README: all listed values are machine-learned estimates of what the stated method would give and should not be cited as calculations or measurements. Some random noise has been added.

The ML-predicted r²SCAN+rVV10 value of the relaxed work of adhesion for the Ti (0001)/AlF₃ (101̄0) junction incorporating a sheet density of 9.2e14 N atoms per cm² (remark: this method failed a lab check: a work of adhesion's change between two substrates) is 1.58 J m⁻².
If you need the segregation energy (best interface site versus semiconductor bulk, negative values favour pile-up) for an interface between Mo₈P₅ and Si (111) containing substitutional Sb on the Si site (remark: an idealized interface), ML-predicted r2SCAN gives -1.54 eV.
Property: neutral-interstitial binding energy; system: the Sc_i defect held at the vacancy-centred Mg2V cluster in diamond cubic silicon; ML-predicted HSE06 value: 2.47 eV.
This section concerns one Sc atom in an interstitial position located at the Si (001)/PtZn (relaxed from COD 1522602) boundary (remark: an idealized interface), whose segregation energy per dopant atom in ML-predicted r2SCAN is -2.28 eV.
As for diamond cubic Si (Fd-3m) containing a single Cr interstitial attached to a complex of one vacancy and four Be on adjoining lattice sites, the trap binding energy (last interstitial only, all species neutral, positive if trapped) with ML-predicted HSE06 comes out at 2.1 eV.
Method: ML-predicted r2SCAN; property: segregation energy (final minus initial energy as the dopant leaves the semiconductor interior for the best interface site); structure: the Na interstitial at the Si (001) face beneath a layer of AuAl₂ (remark: an idealized interface); value: about -0.93 eV.
Evaluating the E_b for neutral pair from neutral constituents (energy cost of separating the pair) for the As-Zr pair (As_Sc–Zr_Sc) in cubic Sc2O3 (Ia-3) with ML-predicted HSE06 gives 1.03 eV.
ML-predicted HSE06 binding energy (positive if they attract) (between neutral defects) for tin replacing magnesium paired with carbon replacing oxygen (SnMg–CO) in MgO: 6.9 eV.
